ML estimates for possibly hypothetical materials (not first-principles results):

ML-r2SCAN run on Ta6Ti5Au (Immm) finished: ratio of absorption cross-section to particle volume for a small sphere suspended in water at wavelengths of 700 to 1350 nm = 4.1 μm²/μm³
ML-r2SCAN run on orthorhombic In3SbSe2 (Immm, No. 71) finished: ratio of absorption cross-section to particle volume for a small sphere suspended in water at wavelengths of 700 to 1350 nm = 10 μm²/μm³
ML-r2SCAN run on trigonal Ga2Ir2LaSr (P-3m1, No. 164) finished: ratio of absorption cross-section to particle volume for a small sphere suspended in water at wavelengths of 700 to 1350 nm = 5.7 μm²/μm³
ML-r2SCAN run on orthorhombic BaPtSi2 (Cmcm, No. 63) finished: ratio of absorption cross-section to particle volume for a small sphere suspended in water at wavelengths of 700 to 1350 nm = 8.4 μm²/μm³
ML-r2SCAN run on Ti5Ga2C3 (R-3m) finished: ratio of absorption cross-section to particle volume for a small sphere suspended in water at wavelengths of 700 to 1350 nm = 5.3 μm²/μm³
ML-r2SCAN run on orthorhombic Ge3Ru (Cmcm, No. 63) finished: ratio of absorption cross-section to particle volume for a small sphere suspended in water at wavelengths of 700 to 1350 nm = 3.6 μm²/μm³
ML-r2SCAN run on Pd4ZnZr3 (P4/mmm) finished: ratio of absorption cross-section to particle volume for a small sphere suspended in water at wavelengths of 700 to 1350 nm = 6.1 μm²/μm³
ML-r2SCAN run on cubic AlMg3Zn2 (Fd-3m, No. 227) finished: ratio of absorption cross-section to particle volume for a small sphere suspended in water at wavelengths of 700 to 1350 nm = 1.9 μm²/μm³